Estimates, from a fitted model

For the model, InCuAgIr2S6 gets an ML-estimated band gap of 1.2 eV.
For the model, BaAs0.7P0.3NO2 gets an ML-estimated band gap of 4.7 eV.
For the model, nickel cadmium iodide (Ni0.94Cd0.06I2) gets an ML-estimated band gap of 2.1 eV.
For the model, Sm0.9Dy0.1BSe3 [Pna21] gets an ML-estimated band gap of 2.3 eV.
For the model, lutetium erbium vanadium oxide (Lu0.22Er0.78VO4) gets an ML-estimated band gap of 3.8 eV.
For the model, europium manganese telluride (Eu0.97Mn0.03Te) gets an ML-estimated band gap of 2.3 eV.
For the model, As4Ba2Ga2Sr [C2/m] gets an ML-estimated band gap of 0.9 eV.
For the model, K3Cs2SbS11 gets an ML-estimated band gap of 2.3 eV.
For the model, scandium cadmium sulfide (ScCd3S4) gets an ML-estimated band gap of 2.2 eV.
For the model, Zn3GeSb2Se8 gets an ML-estimated band gap of 1.6 eV.
For the model, Mg(SbS3)2 gets an ML-estimated band gap of 2.0 eV.
For the model, zinc magnesium tungsten oxide (Zn0.1Mg0.9WO4) gets an ML-estimated band gap of 4.5 eV.
For the model, Ca0.06Mn0.94BiAsO5 gets an ML-estimated band gap of 2.4 eV.
For the model, rubidium titanium copper oxide (Rb1.54Ti7.47Cu0.53O16) gets an ML-estimated band gap of 2.5 eV.
For the model, barium europium silver sulfide (Ba2EuAg5S6) gets an ML-estimated band gap of 1.6 eV.
For the model, Cs4Si(PSe3)4 gets an ML-estimated band gap of 2.5 eV.